{"compound": "In0.25Ga0.75As0.75Sb0.25/Al0.625Ga0.375As0.5Sb0.5 heterojunction, strained to GaAs (001)", "method": "ML-HSE06 + spin-orbit coupling", "remark": "this method failed a lab check", "conduction-band offset (Al0.625Ga0.375As0.5Sb0.5 minus In0.25Ga0.75As0.75Sb0.25) [eV]": 0.36}
{"compound": "GaAs/Al0.1875Ga0.8125As on Ge(001)", "method": "ML-HSE06 + spin-orbit coupling", "remark": "this method failed a lab check", "conduction-band offset (Al0.1875Ga0.8125As minus GaAs) [eV]": 0.12}
{"compound": "In0.125Ga0.875As0.625Sb0.375/Al0.25Ga0.75As on InAs(001)", "method": "ML-HSE06 + spin-orbit coupling", "remark": "this method failed a lab check", "conduction-band offset (Al0.25Ga0.75As minus In0.125Ga0.875As0.625Sb0.375) [eV]": 0.12}
{"compound": "AlAs0.125P0.75Sb0.125/In0.125Al0.875As0.625P0.375 heterojunction, strained to GaAs (001)", "method": "ML-HSE06 + spin-orbit coupling", "remark": "this method failed a lab check", "conduction-band offset (In0.125Al0.875As0.625P0.375 minus AlAs0.125P0.75Sb0.125) [eV]": 0.25}
{"compound": "GaSb/ZnMgSe (Zn content 12.5%) heterojunction, strained to ZnSe0.25Te0.75 (001)", "method": "ML-HSE06 + spin-orbit coupling", "remark": "this method failed a lab check", "conduction-band offset (Zn0.125Mg0.875Se minus GaSb) [eV]": 0.08}
{"compound": "Hg0.6875Cd0.3125Te/MgS0.125Te0.875 on Cd0.5Mg0.5Te(110)", "method": "ML-HSE06 + spin-orbit coupling", "remark": "this method failed a lab check", "conduction-band offset (MgS0.125Te0.875 minus Hg0.6875Cd0.3125Te) [eV]": 1.50}
{"compound": "GaSb/In0.75Al0.25As0.5P0.5 on GaSb(001)", "method": "ML-HSE06 + spin-orbit coupling", "remark": "this method failed a lab check", "conduction-band offset (In0.75Al0.25As0.5P0.5 minus GaSb) [eV]": -0.37}
{"compound": "AlGaAs (Al content 56.25%)/SiGe (Ge content 53.125%) heterojunction, strained to GaAs (001)", "method": "ML-HSE06 + spin-orbit coupling", "remark": "this method failed a lab check", "conduction-band offset (Si0.46875Ge0.53125 minus Al0.5625Ga0.4375As) [eV]": -0.44}
{"compound": "In0.625Al0.375As0.875P0.125/AlAsSb (Sb content 43.75%) heterojunction, strained to In0.875Al0.125P (001)", "method": "ML-HSE06 + spin-orbit coupling", "remark": "this method failed a lab check", "conduction-band offset (AlAs0.5625Sb0.4375 minus In0.625Al0.375As0.875P0.125) [eV]": 0.43}
{"compound": "InAlAs (In content 81.25%)/GaAs heterojunction, strained to GaP (001)", "method": "ML-HSE06 + spin-orbit coupling", "remark": "this method failed a lab check", "conduction-band offset (GaAs minus In0.8125Al0.1875As) [eV]": 0.60}
{"compound": "GaAs0.0625P0.6875Sb0.25/Zn0.5625Cd0.1875Mg0.25Se heterojunction, strained to InP (001)", "method": "ML-HSE06 + spin-orbit coupling", "remark": "this method failed a lab check", "conduction-band offset (Zn0.5625Cd0.1875Mg0.25Se minus GaAs0.0625P0.6875Sb0.25) [eV]": -0.02}
{"compound": "In0.0625Al0.25Ga0.6875N/InAlN (In content 18.75%) heterojunction, strained to GaN (10−10)", "method": "ML-HSE06 + spin-orbit coupling", "remark": "this method failed a lab check", "conduction-band offset (In0.1875Al0.8125N minus In0.0625Al0.25Ga0.6875N) [eV]": 0.17}
{"compound": "ZnSSe (Se content 87.5%)/In0.125Al0.3125Ga0.5625As0.5625P0.4375 heterojunction, strained to GaAs (001)", "method": "ML-HSE06 + spin-orbit coupling", "remark": "this method failed a lab check", "conduction-band offset (In0.125Al0.3125Ga0.5625As0.5625P0.4375 minus ZnS0.125Se0.875) [eV]": 0.25}
{"compound": "InGaP (In content 37.5%)/AlAsP (P content 56.25%) heterojunction, strained to Al0.125Ga0.875P (110)", "method": "ML-HSE06 + spin-orbit coupling", "remark": "this method failed a lab check", "conduction-band offset (AlAs0.4375P0.5625 minus In0.375Ga0.625P) [eV]": -0.30}
{"compound": "GaAsSb (Sb content 37.5%)/In0.125Al0.75Ga0.125As0.6875Sb0.3125 heterojunction, strained to Si0.25Ge0.75 (110)", "method": "ML-HSE06 + spin-orbit coupling", "remark": "this method failed a lab check", "conduction-band offset (In0.125Al0.75Ga0.125As0.6875Sb0.3125 minus GaAs0.625Sb0.375) [eV]": -0.12}
{"compound": "InGaAs (In content 68.75%)/Al0.3125Ga0.6875As0.4375Sb0.5625 heterojunction, strained to InP (001)", "method": "ML-HSE06 + spin-orbit coupling", "remark": "this method failed a lab check", "conduction-band offset (Al0.3125Ga0.6875As0.4375Sb0.5625 minus In0.6875Ga0.3125As) [eV]": 0.91}
{"compound": "InGaP (In content 87.5%)/InGaAs (In content 31.25%) heterojunction, strained to GaAs (001)", "method": "ML-HSE06 + spin-orbit coupling", "remark": "this method failed a lab check", "conduction-band offset (In0.3125Ga0.6875As minus In0.875Ga0.125P) [eV]": -0.17}
{"compound": "InGaAs (In content 50%)/In0.25Al0.75As0.3125Sb0.6875 heterojunction, strained to In0.9375Ga0.0625As (001)", "method": "ML-HSE06 + spin-orbit coupling", "remark": "this method failed a lab check", "conduction-band offset (In0.25Al0.75As0.3125Sb0.6875 minus In0.5Ga0.5As) [eV]": 1.21}
{"compound": "InAlP (In content 75%)/In0.9375Ga0.0625As0.5625P0.4375 heterojunction, strained to In0.625Al0.375As (001)", "method": "ML-HSE06 + spin-orbit coupling", "remark": "this method failed a lab check", "conduction-band offset (In0.9375Ga0.0625As0.5625P0.4375 minus In0.75Al0.25P) [eV]": -0.59}
{"compound": "MgZnO (Mg content 18.75%)/ZnO heterojunction, strained to AlN (10−10)", "method": "ML-HSE06 + spin-orbit coupling", "remark": "this method failed a lab check", "conduction-band offset (ZnO minus Mg0.1875Zn0.8125O) [eV]": -0.25}
{"compound": "AlSb/GaAsSb (Sb content 87.5%) heterojunction, strained to GaAs (001)", "method": "ML-HSE06 + spin-orbit coupling", "remark": "this method failed a lab check", "conduction-band offset (GaAs0.125Sb0.875 minus AlSb) [eV]": 0.28}
{"compound": "In0.8125Ga0.1875As0.625P0.375/GaSb heterojunction, strained to GaSb (110)", "method": "ML-HSE06 + spin-orbit coupling", "remark": "this method failed a lab check", "conduction-band offset (GaSb minus In0.8125Ga0.1875As0.625P0.375) [eV]": 0.90}
{"compound": "InAlP (In content 93.75%)/InGaSb (In content 18.75%) heterojunction, strained to GaSb (001)", "method": "ML-HSE06 + spin-orbit coupling", "remark": "this method failed a lab check", "conduction-band offset (In0.1875Ga0.8125Sb minus In0.9375Al0.0625P) [eV]": 0.30}
{"compound": "Zn0.3125Cd0.6875Se0.875Te0.125/InGaAs (In content 50%) heterojunction, strained to InP (001)", "method": "ML-HSE06 + spin-orbit coupling", "remark": "this method failed a lab check", "conduction-band offset (In0.5Ga0.5As minus Zn0.3125Cd0.6875Se0.875Te0.125) [eV]": -0.15}
{"compound": "AlGaAs (Al content 12.5%)/ZnSeTe (Te content 18.75%) heterojunction, strained to GaAs (001)", "method": "ML-HSE06 + spin-orbit coupling", "remark": "this method failed a lab check", "conduction-band offset (ZnSe0.8125Te0.1875 minus Al0.125Ga0.875As) [eV]": 0.06}
{"compound": "GaAsP (P content 18.75%)/SiGe (Ge content 56.25%) heterojunction, strained to Si0.5Ge0.5 (001)", "method": "ML-HSE06 + spin-orbit coupling", "remark": "this method failed a lab check", "conduction-band offset (Si0.4375Ge0.5625 minus GaAs0.8125P0.1875) [eV]": -0.20}
{"compound": "GaAs/GaAsSb (Sb content 81.25%) heterojunction, strained to InP (001)", "method": "ML-HSE06 + spin-orbit coupling", "remark": "this method failed a lab check", "conduction-band offset (GaAs0.1875Sb0.8125 minus GaAs) [eV]": 0.48}
{"compound": "InAlP (In content 81.25%)/AlAs heterojunction, strained to AlP (001)", "method": "ML-HSE06 + spin-orbit coupling", "remark": "this method failed a lab check", "conduction-band offset (AlAs minus In0.8125Al0.1875P) [eV]": -0.13}
{"compound": "Al0.5Ga0.5P0.8125Sb0.1875/GaAs heterojunction, strained to GaAs (001)", "method": "ML-HSE06 + spin-orbit coupling", "remark": "this method failed a lab check", "conduction-band offset (GaAs minus Al0.5Ga0.5P0.8125Sb0.1875) [eV]": -0.03}
{"compound": "GaN/MgZnO (Mg content 37.5%) heterojunction, strained to In0.25Ga0.75N (0001)", "method": "ML-HSE06 + spin-orbit coupling", "remark": "this method failed a lab check", "conduction-band offset (Mg0.375Zn0.625O minus GaN) [eV]": 0.23}
{"compound": "In0.75Al0.25P/In0.8125Al0.1875As0.3125P0.6875 on Ge(001)", "method": "ML-HSE06 + spin-orbit coupling", "remark": "this method failed a lab check", "conduction-band offset (In0.8125Al0.1875As0.3125P0.6875 minus In0.75Al0.25P) [eV]": -0.23}
{"compound": "GaPSb (Sb content 56.25%)/GaAs heterojunction, strained to AlAs0.625Sb0.375 (110)", "method": "ML-HSE06 + spin-orbit coupling", "remark": "this method failed a lab check", "conduction-band offset (GaAs minus GaP0.4375Sb0.5625) [eV]": -0.60}